{"formula": "indium arsenide (InAs)", "sg": "F4̄3m, cubic", "case": "diffusion of interstitial In, ion charge: 3, path: the easiest", "xc": "ML-r²SCAN on a learned potential's paths", "migration energy barrier [eV]": 0.76}
{"formula": "HoAgSn", "sg": "Pmmm", "xc": "ML-DFT (r2SCAN)", "bulk resistivity at room temperature [μΩ-cm]": 31.2}
{"formula": "amorphous silicon lanthanum aluminum oxide (Si₀.₅₁La₀.₃₂Al₀.₁₇O₁.₇₅₅)", "xc": "ML-DFT (r2SCAN)", "remark": "a learned potential made the glass", "E_form [eV per atom]": -3.24}
{"formula": "SnIn₂", "sg": "C2/m, monoclinic", "case": "(111̄) surface plane", "xc": "ML-DFT (r2SCAN)", "work function [eV]": 4.03}
{"formula": "amorphous silicon zirconium zinc oxide (Si₀.₇Zr₀.₁₇Zn₀.₁₃O₁.₈₇)", "xc": "ML-r²SCAN+rVV10", "remark": "a learned potential made the glass", "E_form [eV per atom]": -2.94}
{"formula": "germanium diselenide (GeSe₂)", "sg": "Fdd2, orthorhombic", "case": "Liᵢ", "xc": "an ML model of the study of a defect (r²SCAN, against HSE06's band edges, with one trapped carrier's self-interaction removed)", "remark": "further charges may be stable", "defect formation energy at mid-gap under the most favorable growth conditions [eV]": 0.34}
{"formula": "Zn2Ca3Ru", "sg": "P63/mmc", "xc": "ML-DFT (r2SCAN)", "B0 [GPa]": 40.2}
{"formula": "scandium arsenate (ScAsO₄)", "sg": "I4₁/amd, tetragonal", "case": "Sc diffusion via vacancies, ion charge: 3, path: the easiest", "xc": "ML-r²SCAN on a learned potential's paths", "migration energy barrier [eV]": 2.08}